{"compound": "Fe4Ru5Ga", "space_group": "#166", "method": "ML-r2SCAN", "cohesive energy [eV per atom]": 5.34}